These calculated values have been blurred a little, so none is exact

With approximate HSE06, we obtain for a complex of Ca substituting for Ga and Li at a Ga site in β-Ga2O3 a location of ε(0/-1) above the valence band edge of 1.66 eV. Calculations on the first-neighbour pair formed by a single Nb atom replacing Hf and substitutional N on the O site in monoclinic HfO2 with approximate HSE06 (remark: the host may rearrange around N_O–Nb_Hf(+4)) yield a +4/+3 charge-state transition energy above the VBM of 1.33 eV. Calculations on a complex of Be substituting for Ga and a missing Ga atom in wurtzite GaN with approximate HSE06 (remark: Be_Ga–v_Ga(+1) can rearrange into a lower defect; the host may rearrange around Be_Ga–v_Ga(+1); Be_Ga–v_Ga(0) can rearrange into a lower defect; Be_Ga–v_Ga can rearrange into a lower defect) yield a location of ε(+1/0) above the valence band edge of 0.2 eV. With approximate HSE06, we obtain for Ga on Al's site in corundum (Al2O3) an energy of the +1/0 transition above the valence band top of 0.76 eV. Calculations on a F_C substitution next to Ge substituting for Si in 4H-SiC with approximate HSE06 yield a transition level above valence band (0/-1) of 3.17 eV.